Estimates for ideal, clean interfaces

crystal	method	remark	work of separation W_sep [J/m²]
PdCoO2 (01-12) [R-3m]/BaZnOS (010) [Cmcm] interface	ML-predicted r2SCAN+rVV10	this method failed a lab check: work of separation	1.31
SrGa4 (112) [I4/mmm]/SrPd2 (100) [Fd-3m] interface	ML-predicted r2SCAN+rVV10	-	2.14